Calculated results with some random noise added

{"compound": "InGaAs2", "system": "P on the As site paired with a As vacancy carrying total charge +1, ordered zinc-blende", "method": "approximate r2SCAN", "long-range migration barrier (within the (0 0 1) plane) [eV]": 2.18}
{"compound": "fluorite-type CoSi2", "system": "vacancy-assisted Ti on Co sites (with V_Co)", "method": "approximate r2SCAN", "migration enthalpy (in all three dimensions) [eV]": 3.31}
{"compound": "anatase TiO2", "system": "Sn_Ti–V_Ti complex in the -4 charge state", "method": "approximate HSE06", "remark": "The r2SCAN search in 96 sites also met a path whose top is at only about 2.1 eV", "energy barrier for diffusion (excluding formation) (in all three dimensions) [eV]": 2.36}
{"compound": "SiC", "system": "Sn_int^+4, 3C", "method": "approximate HSE06", "migration enthalpy (in all three dimensions) [eV]": 5.12}
{"compound": "CaF2", "space_group": "Fm-3m", "system": "W_i carrying total charge +2, fluorite-type", "method": "approximate HSE06", "remark": "4 of the search's elastic bands or relaxations gave no result, which could hide a lower path; r2SCAN's barrier changed by -0.58 eV from the smaller supercell to the larger, so it may not be converged in the cell's size; The program warned of excitonic_instability at the lowest form or on the highest hop, so an electronic state may not be the lowest; At the highest saddle the closed shell isn't the lowest electronic state", "migration barrier (in all three dimensions) [eV]": 3.88}
{"compound": "tetragonal SrTiO3", "system": "Sb interstitial in the +5 charge state", "method": "approximate HSE06", "energy barrier for diffusion (excluding formation) (in all three dimensions) [eV]": 4.31}
{"compound": "MoS2", "space_group": "P63/mmc", "system": "Co(i) with charge +1, bulk 2H, unpaired electrons: 2", "method": "approximate HSE06", "kinetic barrier to long-range diffusion (within the (0 0 1) plane) [eV]": 0.47}
{"compound": "GeO2", "space_group": "P3121", "system": "Fe on interstitial sites, q = +2, α-quartz, unpaired electrons: 4", "method": "approximate HSE06", "migration energy (along [0 0 1]) [eV]": 0.29}